Surrogate-model predictions

| compound | symmetry | system | method | remark | result |
|---|---|---|---|---|---|
| wurtzite ZnO | P63mc | Sr on Zn's site next to interstitial vanadium (V, which isn't a vacancy) | ML-estimated hybrid DFT (HSE06) | - | binding energy (positive if they attract) (Fermi level at the conduction band's bottom) 0.16 eV |
| AsGa | - | pair made of copper substituting for gallium and nitrogen in an interstitial position (Cu_Ga–N_i) | estimated hybrid DFT (HSE06) | shallow levels aren't counted | transition level above valence band (-1/-2) 1.09 eV |
| zinc blende AsB | - | diffusion of boron-site copper via boron vacancies, q = +1 | ML-estimated hybrid DFT (HSE06) | - | migration barrier 3.07 eV |
| monoclinic HfO4Zr | Pc | pair made of selenium substituting for oxygen and fluorine in an interstitial position (Se_O–F_i), ordered alloy | ML-estimated hybrid DFT (HSE06) | - | binding energy (positive if they attract) (Se_O(+4) + F_i(+1) → Se_O–F_i(+5)) 2.09 eV |
| cubic O3Sc2 | Ia-3 | pair made of aluminum substituting for scandium and strontium substituting for scandium (AlSc–SrSc) | ML-hybrid DFT (HSE06) | - | binding energy (positive if they attract) (between neutral defects) 0.77 eV |
| m-HfO2 | - | pair made of an oxygen vacancy and copper in an interstitial position (V_O–Cu_i) | ML-estimated hybrid DFT (HSE06) | shallow levels aren't counted | transition level above valence band (+1/0) 4.88 eV |
| bixbyite O3Y2 | - | copper interstitial migration, q = -1 | estimated DFT (r2SCAN) | - | migration barrier 0.95 eV |
| HfSiO4 | I41/amd | Zr on Si's site next to a vacancy of Hf | surrogate hybrid DFT (HSE06) | - | binding energy (positive if they attract) (Zr_Si(0) + v_Hf(-2) → Zr_Si–v_Hf(-2)) 1.29 eV |
| diamond cubic Si | Fd-3m | interstitial Cu next to interstitial Mn | ML-predicted hybrid DFT (HSE06) | shallow levels aren't counted | transition level above valence band (+1/0) 0.7 eV |
| low quartz (O2Si) | - | pair made of arsenic substituting for silicon and yttrium substituting for silicon (AsSi–YSi) | estimated hybrid DFT (HSE06) | shallow levels aren't counted | transition level above valence band (+1/0) 1.12 eV |
| alpha-quartz GeO2 | P3121 | pair made of beryllium substituting for germanium and selenium substituting for oxygen (BeGe–SeO) | ML-predicted hybrid DFT (HSE06) | - | binding energy (positive if they attract) (Be_Ge(0) + Se_O(+1) → Be_Ge–Se_O(+1)) 3.49 eV |
| monoclinic GaInO4Zn | P2/m | pair made of yttrium substituting for gallium and a zinc-on-oxygen antisite (YGa–ZnO), ordered alloy | ML-hybrid DFT (HSE06) | - | binding energy (positive if they attract) (Y_Ga(0) + Zn_O(+4) → Y_Ga–Zn_O(+4)) 0.64 eV |
| CaF2 | Fm-3m | Sn on Ca's site next to interstitial C | ML-predicted hybrid DFT (HSE06) | - | binding energy (positive if they attract) (Sn_Ca(0) + C_i(0) → Sn_Ca–C_i(0)) 1.58 eV |
| GaN | - | pair made of silicon substituting for gallium and manganese in an interstitial position (Si_Ga–Mn_i) | ML-estimated hybrid DFT (HSE06) | - | binding energy (positive if they attract) (Fermi level at the valence band's top) -1.54 eV |
| rutile SnO2 | P42/mnm | Ca on Sn's site next to interstitial Be | surrogate hybrid DFT (HSE06) | - | binding energy (positive if they attract) (Ca_Sn(-2) + Be_i(+2) → Ca_Sn–Be_i(0)) 2.5 eV |
| Ge | - | pair made of substitutional arsenic and substitutional palladium (AsGe–PdGe) | estimated hybrid DFT (HSE06) | shallow levels aren't counted | transition level above valence band (0/-1) 0.41 eV |
| MgO | Fm-3m | Mn on Mg's site next to a vacancy of Mg | ML-hybrid DFT (HSE06) | - | binding energy (positive if they attract) (Fermi level at mid-gap) 0.3 eV |
| 2H-Se2W | P63/mmc | pair made of germanium substituting for tungsten and lutetium substituting for tungsten (GeW–LuW) | ML-predicted hybrid DFT (HSE06) | - | binding energy (positive if they attract) (Ge_W(0) + Lu_W(-1) → Ge_W–Lu_W(-1)) 0.36 eV |
| beta-Si3N4 | P63/m | Nb on Si's site next to interstitial H | ML-hybrid DFT (HSE06) | shallow levels aren't counted | transition level above valence band (+2/0) 2.05 eV |
| InP | - | diffusion of phosphorus-site sulfur via phosphorus vacancies, q = -2 | surrogate DFT (r2SCAN) | - | migration barrier 2.38 eV |
| bixbyite In2O3 | Ia-3 | Ge on In's site next to interstitial Cu | ML-predicted hybrid DFT (HSE06) | - | binding energy (positive if they attract) (Fermi level at mid-gap) -0.2 eV |
| cubic BN | - | pair made of a nitrogen vacancy and sodium in an interstitial position (V_N–Na_i) | ML-estimated hybrid DFT (HSE06) | shallow levels aren't counted | transition level above valence band (+1/0) 3.21 eV |
| Cu2O | Pn-3m | Mg on Cu's site next to S on O's site | surrogate hybrid DFT (HSE06) | - | binding energy (positive if they attract) (Mg_Cu(0) + S_O(0) → Mg_Cu–S_O(0)) 0.04 eV |
| anatase O2Ti | - | fluorine interstitial migration, q = -1 | ML-DFT (r2SCAN) | - | migration barrier 0.61 eV |
| α-Al2O3 | R-3c | pair made of beryllium substituting for aluminum and fluorine substituting for oxygen (BeAl–FO) | ML-hybrid DFT (HSE06) | shallow levels aren't counted | transition level above valence band (+1/0) 0.64 eV |
| 4H-CSi | - | pair made of a carbon-on-silicon antisite and tantalum substituting for silicon (CSi–TaSi) | estimated hybrid DFT (HSE06) | - | binding energy (positive if they attract) (Fermi level at the valence band's top) 0.18 eV |
| β-Ga2O3 | - | pair made of nickel substituting for gallium and sulfur substituting for oxygen (NiGa–SO) | estimated hybrid DFT (HSE06) | - | binding energy (positive if they attract) (between neutral defects) 0.69 eV |
| wurtzite BeO | P63mc | pair made of sodium substituting for beryllium and hydrogen in an interstitial position (Na_Be–H_i) | surrogate hybrid DFT (HSE06) | shallow levels aren't counted | transition level above valence band (+1/0) 0.35 eV |
| AlN | - | pair made of lithium substituting for aluminum and an aluminum vacancy (LiAl–VAl) | ML-estimated hybrid DFT (HSE06) | - | binding energy (positive if they attract) (Fermi level at mid-gap) -0.95 eV |
| 2H-MoS2 | P63/mmc | Mo on S's site next to Sb on Mo's site | estimated hybrid DFT (HSE06) | shallow levels aren't counted | transition level above valence band (+1/0) 0.13 eV |
| SnO | P4/nmm | La migration by the interstitial mechanism, tetragonal, charge +3 | ML-predicted hybrid DFT (HSE06) | - | migration barrier 1.08 eV |
| zinc blende GeSi | - | pair made of iron in an interstitial position and oxygen in an interstitial position (Fe_i–O_i), ordered alloy | estimated hybrid DFT (HSE06) | - | binding energy (positive if they attract) (Fermi level at the valence band's top) 0.41 eV |